Learned estimates of DFT results for known or invented materials.

[ML-r2SCAN] crystalline In₃Pt deposited on amorphous Al₂O₃ (remark: a learned potential made the glass; this method failed a lab check): gate electrode EWF = 4.14 eV
[ML-r2SCAN+rVV10] Li₂CsBAs₂ (space group C2/c, No. 15): effective hole mass = 0.76 m_e
[ML-r2SCAN+rVV10 with HSE06 band edges] rhombohedral CdCl₂(0001)/α-Ge₃N₄(101̄0) stack: valence band step from the substrate to the film = -2.82 eV
[ML-r2SCAN] Sc5Ru2Ni (space group P1): plasma frequency ω_p = 2.03 eV
[ML-r2SCAN] glassy Hf₀.₇₅La₀.₁₆Al₀.₀₉O₀.₇₉N₀.₇₃ (remark: a learned potential made the glass): static relative permittivity ε_r = 23.6
[an ML model of a learned potential] glassy Si₁₅As₁₁Sb₂₉Se₄₅ (at.%): mass density = 4.44 g/cm^3
[ML-r2SCAN] Pd₄Ni₂CoIn (103) (space group P4/nmm, No. 129): DFT-r2SCAN H₂O adsorption energy = -0.47 eV
[ML-PBEsol with spin–orbit coupling] Y₅Sb₃ (space group P4/nmm, No. 129): electron-phonon resistivity at 300 K = 49 μΩ-cm
[ML-HSE06] Ba₁₀O₂₅As₆ (space group P3, No. 143): predicted E_g = 3.79 eV
[ML-r2SCAN] Al₃BaSi (210) (space group P4/mmm, No. 123): work function = 3.39 eV
[ML-r2SCAN+rVV10] Al₄Na₂GeSiAs₂ (011̄3) (space group P3m1, No. 156): specific surface energy = 0.81 J/m^2
[ML-HSE06] glassy Al₀.₅₅Sc₀.₄₅O₁.₃₃N₀.₁₂ (remark: a learned potential made the glass): predicted electronic band gap taking tail states into account = 4.54 eV